Learned estimates of DFT results for possibly hypothetical materials.

crystal & symmetry & functional & maximum g_33 over all directions [mV m/N] \\
\hline
NaGaF4 & P2_12_12_1, orthorhombic & ML-r²SCAN+rVV10 and r²SCAN & 14 \\
ordered Ga0.875In0.125P & F-43m, cubic & ML-r2SCAN meta-GGA & 11 \\